Estimates, from a fitted model

# ML-estimated formation enthalpy [eV/atom]; ML-estimated highest phonon frequency [cm⁻¹]
Rb2NaInBr6 -1.65 210
Cs2CoClO5 (C2/c) -1.14 1000
IOBr3 (P212121) -0.28 630
TiBr5 -1.15 380
Co4V2Te9 -0.30 280
Li2ZrS3 -1.73 380
Ni(YH4)2 -0.47 1700
Ho2Os2O7 -2.45 710
Tl4CdH2O4 -0.80 1500
Hf2PHCl14 -1.43 970
NaSnIBr2 -1.08 170
La3Sn5 -0.79 160
Ba2Sm2CuC2O10 -2.68 1500
CrSr2O5 -2.67 940
Bi6CrO12 -1.34 780
Cs2BiBr5 -1.44 170